At the ML-r²SCAN+D4 level, the (13-5) surface of KCuPtS3 (C2/m) shows a surface energy per unit area of 0.46 J/m2.
At the ML-DFT (r2SCAN) level, a (101̄0)-oriented surface of Rb₂Mo₃O₉(TeO₃) (P31c) shows a surface energy per unit area of 0.36 J/m2.
At the ML-DFT (r2SCAN) level, the (041) surface of Ba4PdO (Cmcm) shows a surface energy per unit area of 0.28 J/m2.
At the ML-DFT (r2SCAN) level, a (0 0 1)-oriented surface of SnO₂ (Pbcn) shows a surface energy per unit area of 1.68 J/m2.
According to ML-DFT (r2SCAN), a (1 1 1)-oriented surface of Gd₂GaAsO₇ (P1̄) has a surface energy per unit area of 1.07 J/m2.
According to ML-DFT (r2SCAN), a (011̄1)-oriented surface of SrY₅Si₃Ge₄ (P3̄m1) has a surface energy per unit area of 0.97 J/m2.
At the ML-DFT (r2SCAN) level, the (203) surface of Ta3AgSi (Cm) shows a surface energy per unit area of 2.31 J/m2.
According to ML-r²SCAN+rVV10, a (1 1 2)-oriented surface of InAlBr₄ (Pnna) has a surface energy per unit area of 0.15 J/m2.
At the ML-DFT (r2SCAN) level, the (110) surface of Ta2TcPt (Fm-3m) shows a surface energy per unit area of 2.11 J/m2.
According to ML-DFT (r2SCAN), the (01-12) surface of NaCu2Sn (R-3m) has a surface energy per unit area of 0.65 J/m2.
According to ML-DFT (r2SCAN), the (01-12) surface of TaCo3Al2 (P-3m1) has a surface energy per unit area of 2.58 J/m2.
At the ML-DFT (r2SCAN) level, a (0001)-oriented surface of CeAlSi (P6̄m2) shows a surface energy per unit area of 1.34 J/m2.